Surrogate-model predictions

Calculations on gallium in place of one carbon atom next to zinc in place of one carbon atom in 3C-SiC with ML-predicted HSE06 yield an energy lowering upon pairing, Ga_C(0) + Zn_C(-1) → Ga_C–Zn_C(-1) of 0.91 eV.